monoclinic Gd1 O12 W3 Y1 in P2/c | ML-r2SCAN meta-GGA | pressure coefficient of the band gap dE_g/dP: 15 meV/GPa
triclinic Cr1 Na3 O2 Si6 in P-1 | ML-r2SCAN+rVV10 | pressure coefficient of the band gap dE_g/dP: -4 meV/GPa
trigonal Ir1 O6 Ta1 Y1 in P-31c | ML-r2SCAN meta-GGA | pressure coefficient of the band gap dE_g/dP: -2 meV/GPa
orthorhombic Cu2 S4 Sr1 Zr1 in I222 | ML-r2SCAN meta-GGA | pressure coefficient of the band gap dE_g/dP: -124 meV/GPa
RbLiO2 in C2/m | ML-r2SCAN+U | pressure coefficient of the band gap dE_g/dP: 67 meV/GPa
orthorhombic Cs1 Mg1 Pr1 Te3 in Cmcm | ML-r2SCAN+rVV10 (remark: 4f levels left out) | pressure coefficient of the band gap dE_g/dP: -106 meV/GPa
monoclinic K1 N3 O10 Ti1 in P21 | ML-r2SCAN+rVV10 | pressure coefficient of the band gap dE_g/dP: 7 meV/GPa
Mg5TeSe4 in I-4m2 | ML-r2SCAN+rVV10 | pressure coefficient of the band gap dE_g/dP: 73 meV/GPa
triclinic As6 Ge5 O24 Zn2 in P-1 | ML-r2SCAN+U | pressure coefficient of the band gap dE_g/dP: 66 meV/GPa
orthorhombic Ga1 O4 Sn1 V1 in Amm2 | ML-r2SCAN+U | pressure coefficient of the band gap dE_g/dP: -11 meV/GPa
tetragonal ordered Mg0.75Zn0.25Te in I-42m | ML-r2SCAN+rVV10 | pressure coefficient of the band gap dE_g/dP: 100 meV/GPa
triclinic C20H36N4O4P2S4 in P-1 | ML-r2SCAN+rVV10 | pressure coefficient of the band gap dE_g/dP: -50 meV/GPa